Every entry in this file is a machine-learned estimate of what the listed functional would return, not a calculated or measured result. Some random noise has been added.

Our ML-predicted HSE06 estimate of the attachment energy (one extra neutral interstitial joining a neutral cluster, positive if bound) for S at an interstitial site bound to a vacant site bordered by three C in substitutional positions in silicon is 3.8 eV.
Applied to the Zn monovacancy and Ta substituting for Zn on neighbouring sites in InGaZnO4, ML-predicted HSE06 gives the defect-pair binding energy (all species neutral, positive for attraction) as 4.65 eV.
Within the ML-predicted r2SCAN+rVV10 approximation, the relaxed work of adhesion for a film of Cr(110) on SrF2(111) (fluorite structure) with 7.0 atoms/nm² of C at the interface (remark: this method failed a lab check: a work of adhesion's change between two substrates) takes the value about 0.66 J/m².
Method: ML-predicted r2SCAN; property: dopant segregation energy (best interface site relative to the semiconductor interior, negative if the interface is preferred); structure: O at an interstitial site at the interface of Zr5Ge3 on Ge(111) (remark: an idealized interface); value: -2.0 eV.
The ML-predicted HSE06 neutral binding energy (referenced to the two isolated neutral defects, positive if pairing is favoured) for Co occupying one Ti site and a single Te atom replacing O side by side in TiO2 (P42/mnm) is about 2.1 eV.
Our ML-predicted r2SCAN estimate of the best-site segregation energy (interface minus semiconductor interior) for an interface between Re and Si(001) containing an extra C atom between lattice sites (remark: an idealized interface) is about -3.8 eV.
Note on the Sn(100)/FeB-type TiSi(001) interface after the addition of B at 7.1 atoms per nm² (remark: this method has passed no lab check, and failed one on pairs that react): relaxed work of separation (impurity left on the energetically preferred surface) with ML-predicted r2SCAN+rVV10 is about 1.5 J/m².
With ML-predicted r2SCAN, the bulk-to-interface segregation energy for the Bi_Ge substitutional defect at the Ge(001) face beneath a layer of amorphous HfO2 (remark: an idealized interface; a learned potential made the glass) is -0.2 eV.
Applied to the Ta_i defect at the plane of contact between Cu (fcc) and SiGe(110) (remark: an idealized interface), ML-predicted r2SCAN gives the interfacial dopant segregation energy as -2.1 eV.
This section concerns Ru at an interstitial site with Br at a site normally held by Sb as its nearest neighbour in zinc-blende GaSb, whose binding energy (neutral pair relative to its separate neutral parts, positive if bound) in ML-predicted HSE06 is 0.9 eV.
[ML-predicted HSE06] The pairing energy (isolated neutral defects minus neutral pair, positive if bound) for a complex of As at a site normally held by C and the Na_Si substitutional defect at nearest-neighbour separation in 4H-SiC is about 3.0 eV.
For reference, the ML-predicted HSE06 association energy (energy released on pairing, with all species neutral) for a complex of Ba occupying one Ge site and N on the Ge sublattice at nearest-neighbour separation in germanium is 2.6 eV.
Within the ML-predicted r2SCAN approximation, the dopant segregation energy (positive if the dopant prefers the semiconductor interior to every interface site) for Sn occupying one Ge site in the interfacial region of Sr/Ge(001) (remark: an idealized interface) takes the value -1.38 eV.
System: the Li interstitial located at the Si(110)/Ir boundary (remark: an idealized interface); functional: ML-predicted r2SCAN; dopant segregation energy: -0.4 eV.
For an interstitial Mo atom at the boundary between Ge(111) and a film of ZrGe (FeB type) (remark: an idealized interface), the segregation energy expected from ML-predicted r2SCAN is -2.0 eV.
